Estimates, from a fitted model

For each compound: ML-estimated a-axis lattice constant [ångströms]; ML-estimated thermal conductivity [W/m·K]; ML-estimated shear modulus G [GPa]
Na3Tm2Cu4Br13 (Pn-3) | 10.1 0.416 8.0
Mn2.66Rh5B0.5Ca1.5 (P4/mbm, No. 127) | 7.5 18.3 66
NASICON-type AgTi2P3O12 | 8.8 2.54 53
Er3AlB (Pm-3m, No. 221) | 4.76 8.9 45.3
RuRh11La (I4/mmm, No. 139) | 6.8 28.5 98
Rh0.7Ir0.3Te2 (P-3m1, No. 164) | 4.22 12.5 31.5
Ni1.02Cd1.98WO6 (R-3, No. 148) | 5.56 2.58 60
Co6Ge (Pm-3m, No. 221) | 3.67 28.9 73
K3NaRu2O9 (P6_3/mmc, No. 194) | 6.02 1.70 15.2
Ba0.6Sr0.4FeO2F (P6_3/mmc, No. 194) | 4.22 2.79 46.9
BaH2Ir2 (P-3m1, No. 164) | 4.23 13.8 41.7
TiGaCu2 (Fm-3m) | 5.97 30.4 57
Ba2GaTaO6 (Fm-3m, No. 225) | 8.0 4.19 89
Nd0.5Y0.5 (R-3m) | 3.68 11.2 19.1
Al6B3.75Ba1.25O15F3 (P6_3/m, No. 176) | 8.1 4.50 75
PrPd2CB2 (I4/mmm, No. 139) | 3.85 14.0 66
Ag0.96Lu0.04 (Fm-3m) | 7.6 161 30.4
AlTl3O3 (P6_3/m, No. 176) | 8.5 1.34 15.2
HfAl1.2Zn1.8 (Pm-3m, No. 221) | 3.95 46.4 73
ErNbNi6 (Pm-3m, No. 221) | 4.16 26.9 76
NaLaH2Se2O9 (P3_121, No. 152) | 7.6 1.42 22.4
Mn0.1Zn0.9TiO3 (R-3, No. 148) | 5.20 3.57 71
Sn0.985Bi0.015Te (R3m, No. 160) | 5.72 2.32 19.8
La0.75Sr0.09Fe0.91Ni0.25O3 (R-3c, No. 167) | 5.62 3.83 72